README: all listed values are machine-learned estimates of what the stated method would give and should not be cited as calculations or measurements. Some random noise has been added.

In this work, the relaxed interfacial work of separation for the Sn(100)/Al2O3(0001) (corundum structure) stack with C at a coverage of 3/4 ML between the layers (remark: not checked against measurements) at the ML-estimated r2SCAN level is 0.81 J/m².
The ML-estimated HSE06 result for the binding energy (separated minus paired, all defects neutral) of zinc-blende GaAs with one H atom in place of a host As atom sitting right next to Se occupying one As site is about 0.96 eV.
Property: segregation energy (negative when the best interface site is more stable than a site inside the semiconductor); system: the C_i defect at the interface of YGa6 (relaxed from COD 1523759) on Si(111) (remark: an idealized interface); ML-estimated r2SCAN value: -2.35 eV.
Method: ML-estimated HSE06; property: pair binding energy (neutral charge states, negative if unbound); structure: Te on the S sublattice with C at a site normally held by S as its nearest neighbour in bulk 2H-MoS2; value: 0.4 eV.
Q: What is the ML-estimated r2SCAN interfacial segregation energy for the amorphous Al0.6Nd0.4O1.5/Si(001) heterointerface hosting an interstitial Fe atom (remark: an idealized interface; a learned potential made the glass)? A: -0.16 eV.
Using ML-estimated r2SCAN, we find that the segregation energy (dopant energy at the best interface site minus that inside the semiconductor) for the P_Si substitutional defect sitting between the TiSi (FeB type) film and the SiGe(001) surface (remark: an idealized interface) is about -1.31 eV.
